# Machine-learning estimates for real and hypothetical materials (not first-principles results)

With ML-r2SCAN+U shifted to the HSE06 gap, we obtain for CoLa<sub>2</sub>GeO<sub>6</sub> in P2<sub>1</sub>/c a refractive index at long wavelengths of 2.1.
With ML-r2SCAN+rVV10 shifted to the HSE06 gap, we obtain for C<sub>3</sub>H<sub>5</sub>SrBrO<sub>2</sub>S in P2<sub>1</sub>2<sub>1</sub>2<sub>1</sub> a refractive index at long wavelengths of 1.7.
With ML-r2SCAN shifted to the HSE06 gap, we obtain for TlAl<sub>3</sub>B<sub>4</sub>O<sub>12</sub> in R32 a refractive index at long wavelengths of 1.8.
With ML-r2SCAN+rVV10 shifted to the HSE06 gap, we obtain for TcCs<sub>3</sub>Cl<sub>7</sub> in Cm a refractive index at long wavelengths of 1.8.
With ML-r2SCAN shifted to the HSE06 gap, we obtain for Be<sub>7</sub>SiN<sub>6</sub> in Pmm2 a refractive index at long wavelengths of 2.1.
Calculations on CH<sub>4</sub>Br<sub>8</sub>Fe<sub>4</sub> in Pc with ML-r2SCAN+rVV10 shifted to the HSE06 gap yield a refractive index at long wavelengths of 2.0.
Calculations on BaCa2Po3 in Immm with ML-r2SCAN shifted to the HSE06 gap + spin-orbit coupling yield a refractive index at long wavelengths of 2.7.
Calculations on NpIBrF<sub>5</sub> in P-1 with ML-r2SCAN+rVV10 shifted to the HSE06 gap yield a refractive index at long wavelengths of 2.0.